Properties predicted by machine learning for real and hypothetical materials (not simulated directly)

At the ML-r2SCAN+rVV10 level, FeBa₂SbSe₅ (Pnma) (T/K = 300) shows a κ_lat without phonon-isotope scattering of 1.07 W/m-K.

At the ML-r2SCAN+rVV10 level, ordered Ba₁.₅Sr₂Ca₁.₅GaP₄ (P2) shows a direction-averaged phonon thermal conductivity of the isotopically pure crystal at 300 K from the Boltzmann transport equation with r2SCAN of 1.44 W/m-K.

At the ML-DFT-r2SCAN level, Sr₃Li₄P₄ (Immm) (temperature: 300) shows a direction-averaged phonon thermal conductivity of the isotopically pure crystal at 300 K from the Boltzmann transport equation with r2SCAN of 2.77 W/m-K.

According to ML-r2SCAN+rVV10, pseudocubic In₂CdSe₄ (T/K = 300) has a κ_lat without phonon-isotope scattering of 4.3 W/m-K.

At the ML-DFT-r2SCAN level, CuPa₂Sc₃Sr₂O₁₃ (Ibca) (T/K = 300) shows a κ_lat without phonon-isotope scattering of 2.46 W/m-K.

At the ML-DFT-r2SCAN level, HfGe₂O₆ (P3̄1m) shows a direction-averaged phonon thermal conductivity of the isotopically pure crystal at 300 K from the Boltzmann transport equation with r2SCAN of 18.8 W/m-K.

At the ML-DFT-r2SCAN level, YbRbF₄ (I4₁/a) (T/K = 300) shows a κ_lat without phonon-isotope scattering of 2.36 W/m-K.

According to ML-DFT-r2SCAN, Bi₂DyO₄Cl (P4/mmm) (T/K = 300) has a κ_lat without phonon-isotope scattering of 6.7 W/m-K.

At the ML-r2SCAN+U level, NpNiYO₆ (P1̄) (T/K = 300) shows a κ_lat without phonon-isotope scattering of 4.3 W/m-K.

According to ML-DFT-r2SCAN, GaScBa₅I₆O₂₃ (P1̄) (T/K = 300) has a κ_lat without phonon-isotope scattering of 1.27 W/m-K.

According to ML-DFT-r2SCAN, Gd₂CaRaO₅ (Fmm2) (T/K = 300) has a κ_lat without phonon-isotope scattering of 2.38 W/m-K.

According to ML-r2SCAN+U, Sr2BiAmO6 (Fm-3m) (at 300 K) has a κ_lat without phonon-isotope scattering of 1.80 W/m-K.